Rough figures, taken from calculations and perturbed at random

approximate HSE06 run on InGaZnO4 [P2/m], vacant Ga site, an ordered alloy (remark: the host may rearrange around v_Ga(0); v_Ga can rearrange into a lower defect) finished: ε(0/-3) above the valence band maximum = 1.41 eV
approximate HSE06 run on monoclinic Ga2O3, Be_Ga-In_Ga pair finished: 0/-1 level relative to the VBM = 1.37 eV
approximate HSE06 run on sapphire (Al2O3), La on Al's site next to interstitial H finished: (+2/+1) level measured from the valence band maximum = 0.19 eV
approximate HSE06 run on wurtzite AlN, Be substituting for Al paired with a Li_Al substitution finished: location of ε(-2/-3) above the valence band edge = 2.63 eV
approximate HSE06 run on SiGe, ordered as zinc blende (the real alloy is random), V_Si-O_i complex (remark: v_Si–O_i(0) can rearrange into a lower defect; at or just beyond a band edge in HSE06) finished: transition level above valence band (+1/0) = 0.01 eV
approximate HSE06 run on silicon, Zn at a site normally held by Si and S occupying one Si site side by side (remark: at or just beyond a band edge in HSE06) finished: transition level above valence band (0/-1) = 1.42 eV
approximate HSE06 run on Ge-I, vacancy on the Ge sublattice and the H_i defect on neighbouring sites (remark: at or just beyond a band edge in HSE06) finished: location of ε(+1/0) above the valence band edge = -0.04 eV
approximate HSE06 run on polar orthorhombic HfO2, nearest-neighbor pair of an Y atom occupying a Hf site and substitutional N on the O sublattice finished: ε(+1/0) − E_V = 1.81 eV